Approximate values from a learned model for real and hypothetical materials (not first-principles results):

ML-r²SCAN+rVV10 run on Fm-3m LiF(100) deposited on Fm-3m MgSe(100), lattice match 2 finished: dipole-induced potential shift at the interface = -1.65 eV
ML-r²SCAN+rVV10 run on Pm-3n V₃Ge(100) deposited on P6₃mc ZnS(10-10) [4H polytype] finished: dipole-induced potential shift at the interface = -0.82 eV
ML-r²SCAN+rVV10 run on Fm-3m Pd(111) deposited on Pnma YScO₃(100) finished: dipole-induced potential shift at the interface = 1.20 eV
ML-r²SCAN+rVV10 run on P4/nmm LiOH(001) deposited on R-3m Ba₃As₂O₈(01-12) finished: dipole-induced potential shift at the interface = -0.73 eV
ML-r²SCAN+rVV10 run on I4mm BaSrTi₂O₆(110) [perovskite (100)] deposited on F-43m GaAs(100) finished: dipole-induced potential shift at the interface = -0.41 eV
ML-r²SCAN+rVV10 run on P21/m Y2S3(10-1) on R-3m Sr3P2O8(0001) finished: dipole-induced potential shift at the interface = 2.36 eV
ML-r²SCAN+rVV10 run on F-43m ZnS(100) on P21/c Ba2TiO4(10-1) finished: dipole-induced potential shift at the interface = 1.84 eV
ML-r²SCAN+rVV10 run on I4₁/amd Sn(110) deposited on Pm-3m SrZrO₃(110) finished: dipole-induced potential shift at the interface = 1.20 eV
ML-r²SCAN+rVV10 run on Fd-3m LaRh₂(110) deposited on Cmcm InI(001) finished: dipole-induced potential shift at the interface = -0.45 eV
ML-r²SCAN+rVV10 run on Fm-3m Ar(100) deposited on I-42d CuGaSe₂(101) finished: dipole-induced potential shift at the interface = -0.12 eV
ML-r²SCAN+rVV10 run on F-43m TiPtGe(110) deposited on Ia-3 Lu₂O₃(110) finished: dipole-induced potential shift at the interface = 2.28 eV
ML-r²SCAN+rVV10 run on C2/m In₂Si₂O₇(010) deposited on C2/c Lu₂SiO₅(20-1) finished: dipole-induced potential shift at the interface = -0.39 eV
ML-r²SCAN+rVV10 run on Im-3m Mo(100) deposited on Fm-3m SrO(100), lattice match 2 finished: dipole-induced potential shift at the interface = 3.14 eV
ML-r²SCAN+rVV10 run on Fm-3m Ni(100) deposited on I4/m Ba₂CaWO₆(001) finished: dipole-induced potential shift at the interface = 2.35 eV
ML-r²SCAN+rVV10 run on P4₂/mnm IrO₂(100) deposited on I-43d Bi₄Si₃O₁₂(110) finished: dipole-induced potential shift at the interface = 0.96 eV
ML-r²SCAN+rVV10 run on P6₃/m Si₃N₄(10-10) deposited on I4/mmm BaO₂(001) finished: dipole-induced potential shift at the interface = 2.09 eV
ML-r²SCAN+rVV10 run on I4/mmm Bi₂O₂Te(112) deposited on Cmc2₁ Si₂N₂O(010) finished: dipole-induced potential shift at the interface = -1.44 eV
ML-r²SCAN+rVV10 run on I4₁/amd Sn(100) deposited on P-3m1 CaMg₂Bi₂(0001) finished: dipole-induced potential shift at the interface = 0.47 eV
ML-r²SCAN+rVV10 run on Fm-3m Pt(110) deposited on P-3m1 Pr₂O₃(0001) finished: dipole-induced potential shift at the interface = 1.18 eV
ML-r²SCAN+rVV10 run on P-3m1 MgAl2C2(0001) on F-43m AlSb(111)A, fit 2 finished: dipole-induced potential shift at the interface = -1.09 eV
ML-r²SCAN+rVV10 run on P4₂/mnm MoO₂(100) deposited on C2/c CaGa₄O₇(100) finished: dipole-induced potential shift at the interface = 0.82 eV
ML-r²SCAN+rVV10 run on P21/m Ir4Si5(001) on Cm AlGa3N4(010) [wurtzite (11-20)] finished: dipole-induced potential shift at the interface = 0.37 eV
ML-r²SCAN+rVV10 run on Fm-3m CaO(100) on Pnma GaO2H(100) finished: dipole-induced potential shift at the interface = -1.44 eV
ML-r²SCAN+rVV10 run on P6₃/mmc Sc₂O₂S(0001) deposited on C2/c LaNbO₄(010) finished: dipole-induced potential shift at the interface = 0.29 eV
ML-r²SCAN+rVV10 run on P4/nmm LaOBr(001) on Pm-3m KMgF3(100) finished: dipole-induced potential shift at the interface = -0.52 eV
ML-r²SCAN+rVV10 run on R-3c GaF₃(01-12) deposited on Fd-3m C(100), lattice match 2 finished: dipole-induced potential shift at the interface = 2.13 eV
ML-r²SCAN+rVV10 run on R3m MoS₂(0001) deposited on P6₃mc CdBr₂(0001) [4H polytype] finished: dipole-induced potential shift at the interface = 0.09 eV
ML-r²SCAN+rVV10 run on I4mm Pb₂ZrTiO₆(100) [perovskite (110)] deposited on P4₂/mnm MnF₂(110), lattice match 2 finished: dipole-induced potential shift at the interface = -1.23 eV
ML-r²SCAN+rVV10 run on I-42m Cu₂CdSnTe₄(001) deposited on Cmme Pb₂OClF(001) finished: dipole-induced potential shift at the interface = 0.20 eV
ML-r²SCAN+rVV10 run on Fd-3m YPt₂(110) deposited on F-43m CdTe(110) finished: dipole-induced potential shift at the interface = -0.16 eV
ML-r²SCAN+rVV10 run on Fm-3m Na₂Te(110) deposited on P-3m1 CaMg₂Bi₂(0001) finished: dipole-induced potential shift at the interface = -0.54 eV
ML-r²SCAN+rVV10 run on Pm-3m BaZrO₃(100) deposited on I4/mmm Sr₄P₂O(001) finished: dipole-induced potential shift at the interface = -0.19 eV